Estimates, from a fitted model

# ML-estimated formation enthalpy per atom [eV/atom]; ML-estimated average atomic volume [Å³]; ML-estimated coefficient of thermal conductivity [W/(m K)]; ML-estimated polycrystalline bulk modulus [GPa]; ML-estimated modulus of elasticity [GPa]
Li9Ag16I7Cl18 -1.0 24.5 0.21 26.3 19
Rb8Ba3Sn2Ge3O17 -2.2 18.70 1.0 53 63
PI1.2Cl1.8 -0.52 33.7 0.9 7.4 12
Cl4Sn -1.1 31.7 1.3 8.1 12
Zr0.19Ce0.81O2 -3.8 13.22 6.0 195 220
CoC 0.11 8.18 15 267 310
Sc2Os3S9 -1.0 17.92 8 82 100
BiS0.54Se0.46I (Pnma, no. 62) -0.38 30.9 0.59 23.7 30